# Values estimated by a neural network for known or invented materials (not calculations)

monoclinic Ge(TeO$_{3}$)$_{2}$ (space group #14)
functional: ML-r²SCANh
remark: without LO-TO splitting
top zone-centre optical mode: 805 cm^-1

monoclinic Cu$_{2}$CdGeO$_{4}$ (space group #15)
functional: ML-hybrid DFT (HSE06)
remark: without LO-TO splitting
top zone-centre optical mode: 785 cm^-1

PdAgAu (space group I4mm)
functional: ML-DFT (r2SCAN)
remark: without LO-TO splitting
top zone-centre optical mode: 180 cm^-1

tetragonal BaGeB$_{2}$S$_{6}$ (space group #141)
functional: ML-DFT (r2SCAN)
remark: without LO-TO splitting
top zone-centre optical mode: 783 cm^-1

monoclinic Sc$_{2}$ZrO$_{5}$ (space group #15)
functional: ML-hybrid DFT (HSE06)
remark: without LO-TO splitting
top zone-centre optical mode: 752 cm^-1

triclinic Cs$_{2}$KY$_{6}$Cu$_{3}$Se$_{12}$ (space group #2)
functional: ML-r²SCAN+rVV10
remark: without LO-TO splitting
top zone-centre optical mode: 224 cm^-1

tetragonal Ca$_{2}$TaVO$_{6}$ (space group #87)
functional: ML-r²SCAN+U
remark: without LO-TO splitting
top zone-centre optical mode: 829 cm^-1

monoclinic C$_{10}$H$_{16}$B$_{2}$N$_{2}$O$_{2}$ (space group #15)
functional: ML-DFT (r2SCAN)
remark: without LO-TO splitting
top zone-centre optical mode: 3267 cm^-1